cubic AlP (100) with a rhombohedral LiCoO₂ (101̄4) overlayer; ML-r²SCAN+rVV10 with HSE06 band edges; valence offset (film less substrate): -1.51 eV
ε-GaSe (0001) with a rhombohedral Bi₂Te₃ (0001) overlayer; ML-r²SCAN+rVV10 with HSE06 band edges; valence offset (film less substrate): 0.06 eV
ferroelectric orthorhombic ZrO₂ (100) with a tetragonal Cu₂CdSiTe₄ (001) overlayer; ML-r²SCAN+rVV10 with HSE06 band edges; valence offset (film less substrate): 3.82 eV
trigonal SrZn₂P₂ (0001) with a cubic PbS (110) overlayer; ML-r²SCAN+rVV10 with HSE06 band edges; valence offset (film less substrate): -0.23 eV
monoclinic GaTe (201̄) with a trigonal MgO₂H₂ (0001) overlayer; ML-r²SCAN+rVV10 with HSE06 band edges; valence offset (film less substrate): -0.72 eV
tetragonal CuGaSe₂ (103) with a spinel MgSc₂S₄ (100) overlayer, fit 2; ML-r²SCAN+rVV10 with HSE06 band edges; valence offset (film less substrate): -1.48 eV
P63/mmc K3Bi(10-10) on R-3m ScAlCO(01-12); ML-r²SCAN+rVV10 with HSE06 band edges; valence offset (film less substrate): -0.10 eV
rhombohedral B₆As (0001) with a tetragonal Ba₃TiS₅ (001) overlayer, fit 2; ML-r²SCAN+rVV10 with HSE06 band edges; valence offset (film less substrate): 0.61 eV
Pm-3m KMgF3(100) on Imma Zn2SnO4(011) [spinel (111)]; ML-r²SCAN+rVV10 with HSE06 band edges; valence offset (film less substrate): -2.89 eV
tetragonal CuGaSe₂ (110) with a triclinic In₄Sn₃O₁₂ (001) overlayer; ML-r²SCAN+rVV10 with HSE06 band edges; valence offset (film less substrate): -2.54 eV
Fm-3m Ba2MgWO6(110) on I4/mcm Ba3SiO5(110); ML-r²SCAN+rVV10 with HSE06 band edges; valence offset (film less substrate): -1.06 eV
cubic GaAs (111)B with a rhombohedral Ba₂PCl (0001) overlayer; ML-r²SCAN+rVV10 with HSE06 band edges; valence offset (film less substrate): 0.11 eV
R-3m CdCl2(0001) on F-43m ScNiSb(110); ML-r²SCAN+rVV10 with HSE06 band edges; valence offset (film less substrate): -4.52 eV
pyrochlore La₂Zr₂O₇ (110) with an orthorhombic Sr₂SnS₄ (010) overlayer; ML-r²SCAN+rVV10 with HSE06 band edges; valence offset (film less substrate): 1.47 eV
orthorhombic CsPbBr₃ (010) with a tetragonal KrF₂ (112) overlayer; ML-r²SCAN+rVV10 with HSE06 band edges; valence offset (film less substrate): -3.45 eV
cubic GaAs (100) with an emplectite BiCuS₂ (001) overlayer, fit 2; ML-r²SCAN+rVV10 with HSE06 band edges; valence offset (film less substrate): -1.08 eV
cubic ZnS (110) with a tetragonal AlInP₂ (100) [zincblende (110)] overlayer; ML-r²SCAN+rVV10 with HSE06 band edges; valence offset (film less substrate): 1.01 eV
trigonal Cs₂PtC₂ (112̄0) with a hexagonal GaN (0001)A overlayer; ML-r²SCAN+rVV10 with HSE06 band edges; valence offset (film less substrate): -1.80 eV
tetragonal AlInP₂ (112) [zincblende (110)] with a fluorite CaF₂ (110) overlayer; ML-r²SCAN+rVV10 with HSE06 band edges; valence offset (film less substrate): -5.50 eV
Fd-3m MgAl2O4(110) on R-3m LiCoO2(10-14); ML-r²SCAN+rVV10 with HSE06 band edges; valence offset (film less substrate): -1.47 eV
delafossite CuCrO₂ (011̄2) with an orthorhombic Sb₂Se₃ (101) overlayer; ML-r²SCAN+rVV10 with HSE06 band edges; valence offset (film less substrate): 0.11 eV
orthorhombic AlInN₂ (010) [wurtzite (10-10)] with a tetragonal SrHCl (001) overlayer, fit 2; ML-r²SCAN+rVV10 with HSE06 band edges; valence offset (film less substrate): -1.26 eV
P21/m PbTi3O7(001) on R-3c Al2O3(0001); ML-r²SCAN+rVV10 with HSE06 band edges; valence offset (film less substrate): 0.87 eV
chalcopyrite AgAlTe₂ (110) with a trigonal Te (101̄0) overlayer; ML-r²SCAN+rVV10 with HSE06 band edges; valence offset (film less substrate): 0.48 eV